Estimates, from a fitted model

# ML-estimated ΔH_f [eV/atom]; ML-estimated average atomic volume [Å³]
Cs₂U₇O₂₂ is -3.19 17.30
Ga₁₂Th is -0.22 18.76
UAl₂ is -0.31 19.94
AcI₃ is -1.88 40.7
Gd₃U₃CrPb₂O₁₇ is -3.11 14.08
U0.3V2.7O6 is -2.65 10.88
K2NaPuBr6 is -1.98 34.7
La23U7Mg4 is -0.02 33.6
RbNpZnS₄ is -1.46 25.9
Pa2MnO6 is -3.40 12.81
U₀.₄₅Sn₂.₅₅S₆ is -0.67 23.4
Ca₂Th₆Fe₂O₁₅ is -3.52 13.87
AcSeCl (P4/nmm) is -2.60 28.0
PoF₄ is -2.15 14.99
Cs₄AmCdCl₉ is -2.19 34.5
U₀.₉Np₀.₁O₂ is -3.75 13.59